ML estimates (not first-principles results).

With ML-r²SCAN, we obtain for tetragonal Ta5ScC6 [No. 107] a bulk modulus under hydrostatic loading of 303 GPa.

Calculations on Sr5Nb4O15 [P-3m1] with ML-r²SCAN yield a bulk modulus under hydrostatic loading of 132 GPa.

With ML-r²SCAN, we obtain for triclinic Y6SbSi2Se14 [No. 1] a bulk modulus under hydrostatic loading of 49 GPa.

With ML-r²SCAN, we obtain for cubic AlW6Ge [No. 200] a bulk modulus under hydrostatic loading of 281 GPa.

With ML-r2SCAN+U, we obtain for monoclinic Nb7Cu3O19 [No. 4] a bulk modulus under hydrostatic loading of 151 GPa.

Calculations on tetragonal AgCrTi [No. 129] with ML-r²SCAN yield a bulk modulus under hydrostatic loading of 106 GPa.

Calculations on Ba5O4(BO3)2 [P21212] with ML-r2SCAN+U yield a bulk modulus under hydrostatic loading of 63 GPa.

Calculations on monoclinic VAl4Te6Se [No. 15] with ML-r2SCAN+rVV10 yield a bulk modulus under hydrostatic loading of 27 GPa.

Calculations on CoGaNb [I4/mmm] with ML-r²SCAN yield a bulk modulus under hydrostatic loading of 173 GPa.

Calculations on La2Sr3Ni2 [C2/m] with ML-r²SCAN yield a bulk modulus under hydrostatic loading of 21 GPa.

With ML-r²SCAN, we obtain for tetragonal PtGa2Sc4Zr2C3 [No. 107] a bulk modulus under hydrostatic loading of 133 GPa.

Calculations on ZnCs5Te8 [C2] with ML-r2SCAN+rVV10 yield a bulk modulus under hydrostatic loading of 12 GPa.

Calculations on triclinic C6H5I2Cl [No. 2] with ML-r2SCAN+rVV10 yield a bulk modulus under hydrostatic loading of 11 GPa.

With ML-r²SCAN, we obtain for Mg3Al2Sn2 [C222] a bulk modulus under hydrostatic loading of 51 GPa.

Calculations on monoclinic Pt21Mn5Ti2 [No. 12] with ML-r²SCAN yield a bulk modulus under hydrostatic loading of 231 GPa.

Calculations on cubic rubidium lead fluoride [No. 221] with ML-r²SCAN yield a bulk modulus under hydrostatic loading of 46 GPa.